Estimates for ideal, clean interfaces

- LiBr(110)/BiFeO3(11-20) stack: estimated r2SCAN+rVV10 work of separation 1.13 J/m²
- CoGe(110)/TaSe3(10-1) stack: estimated r2SCAN+rVV10 work of separation 0.73 J/m²
- Pt(100)/FeAl3Si2(001) stack: estimated r2SCAN+rVV10 work of separation 5.54 J/m²
- Cmcm SnSe(010) on P63/mmc SrAgP(10-10): estimated r2SCAN+rVV10 work of separation 0.64 J/m²
- BaSnO3(100)/PbTe(100) stack: estimated r2SCAN+rVV10 work of separation 0.76 J/m²
- LaCuO3(11-20)/Mg(0001) stack: estimated r2SCAN+rVV10 work of separation 5.57 J/m²
- ThNi2(10-10)/Re(0001) stack: estimated r2SCAN+rVV10 work of separation 4.21 J/m²
- P6/mmm MgB2(10-10) on Im-3m Li(110): estimated r2SCAN+rVV10 work of separation 2.97 J/m²
- film of Cu3Au(111) on rock salt-structured NbN(001): estimated r2SCAN+rVV10 (remark: this method has passed no lab check, and failed one on pairs that react) work of separation 1.9 J/m²
- Pm-3m ThTe(110) on Pm-3m LaPd3(100): estimated r2SCAN+rVV10 work of separation 2.97 J/m²
- SrNbO3(010)/Ti3AlC(100) stack: estimated r2SCAN+rVV10 work of separation 4.48 J/m²
- TiRu(110)/Cs2ZrCl6(110) stack: estimated r2SCAN+rVV10 (remark: this method failed a lab check: work of separation) work of separation 0.48 J/m²
- Li(100)/PtP2(100) stack: estimated r2SCAN+rVV10 (remark: this method failed a lab check: work of separation) work of separation 2.52 J/m²
- TiSi(001)/Bi2Se3(0001) stack: estimated r2SCAN+rVV10 (remark: this method failed a lab check: work of separation) work of separation 0.85 J/m²
- Mo5Si3(110)/SmRh(110) stack: estimated r2SCAN+rVV10 work of separation 3.4 J/m²
- TiAl(101)/BaMg2P2(0001) stack: estimated r2SCAN+rVV10 (remark: this method failed a lab check: work of separation) work of separation 1.41 J/m²
- YSF(0001)/NaHoS2(0001) stack: estimated r2SCAN+rVV10 work of separation 1.11 J/m²
- ZnFe2O4(110)/InP(110) stack: estimated r2SCAN+rVV10 work of separation 1.25 J/m²
- Fe3Al2Si4(010)/Sr2SnS4(100) stack: estimated r2SCAN+rVV10 (remark: this method failed a lab check: work of separation) work of separation 1.51 J/m²
- Ca(111) on Al-ended Ti2AlN(0001) (211 MAX structure): estimated r2SCAN+rVV10 (remark: this method has passed no lab check, and failed one on pairs that react) work of separation 1.73 J/m²
- Pm-3m YAg(100) on Pmmn Cu3Al(100): estimated r2SCAN+rVV10 work of separation 2.76 J/m²
- Mo(110)/BaMg2As2(0001) stack: estimated r2SCAN+rVV10 (remark: this method failed a lab check: work of separation) work of separation 1.69 J/m²
- Mo(110)/Ti2O3(0001) stack: estimated r2SCAN+rVV10 work of separation 2.31 J/m²
- HfSe3(001)/K2S(110) stack: estimated r2SCAN+rVV10 work of separation 0.42 J/m²
- Pmmn TaNi3(100) on Cmcm CaTi2O4(010): estimated r2SCAN+rVV10 work of separation 2.56 J/m²
- BaF2(110)/RbN3(001) stack: estimated r2SCAN+rVV10 work of separation 0.48 J/m²
- LuNiSb(110)/Ca3SnO(100) stack: estimated r2SCAN+rVV10 work of separation 1.16 J/m²
- Fm-3m ThGe(100) on P4/mmm TiAl(110): estimated r2SCAN+rVV10 work of separation 2.18 J/m²
- P4/nmm LaOBr(001) on Pn-3m Ag2O(100): estimated r2SCAN+rVV10 work of separation 0.66 J/m²
- fcc Co(111)/CaMg2Sb2(0001) stack: estimated r2SCAN+rVV10 (remark: this method failed a lab check: work of separation) work of separation 1.68 J/m²
- P63/mmc RhTe(10-11) on R-3m AgScO2(01-12): estimated r2SCAN+rVV10 (remark: this method failed a lab check: work of separation) work of separation 0.97 J/m²
- Ni2Ge(001)/Cu(100) stack: estimated r2SCAN+rVV10 work of separation 3.7 J/m²